* Ca2Ga2S5 in #2: ML-HSE06 estimated band gap 3.4 eV
* C6F20CoN10 in P-1: ML-HSE06 estimated band gap 4.0 eV
* CaY5Be4P8SN21 in #8: ML-HSE06 estimated band gap 4.0 eV
* V20H10F8O4 in #7: ML-HSE06 estimated band gap 0.3 eV
* NaNbSeS in #4: ML-HSE06 estimated band gap 1.1 eV
* Na5MnO4 in #31: ML-HSE06 estimated band gap 3.1 eV
* SrLaGaTiO6 in #146: ML-HSE06 estimated band gap 4.9 eV
* Rb2LaCeSe4 in #10: ML-HSE06 estimated band gap 3.0 eV
* S13H15FAs2O2 in #4: ML-HSE06 estimated band gap 3.6 eV
* MoSiO3 in C2/c: ML-HSE06 estimated band gap 2.8 eV
* MgZn7O8 in #8: ML-GW (G0W0@r²SCAN) estimated band gap 3.2 eV
* La4Ge3 in I-43d: ML-HSE06 estimated band gap 0.0 eV
* Cs3(B12H12)Cl in #166: ML-HSE06 estimated band gap 6.3 eV
* KCu2SbMn2S6 in #176: ML-HSE06 estimated band gap 1.3 eV
* GePb7Se4S4 in #2: ML-HSE06 estimated band gap 0.9 eV
* Cs2Hf(BO3)2 in #148: ML-HSE06 estimated band gap 5.9 eV
* CeScIn2Se4 in #166: ML-HSE06 estimated band gap 1.2 eV
* PtCa6W11O48 in #8: ML-HSE06 estimated band gap 3.0 eV
* Cs2NaTlSn2 in Ibam: ML-HSE06 estimated band gap 0.2 eV
* Sr2Li2Ge3F18 in #7: ML-HSE06 estimated band gap 8.4 eV
* BaSrCd2O2Se2 in #156: ML-HSE06 estimated band gap 2.6 eV
* Np3Ge2S4Cl9F4 in #176: ML-HSE06 estimated band gap 2.4 eV
* CsAg2IrCl8 in #2: ML-HSE06 estimated band gap 0.1 eV
* Sc3In7Ag2Pt2O20 in #74: ML-HSE06 estimated band gap 2.4 eV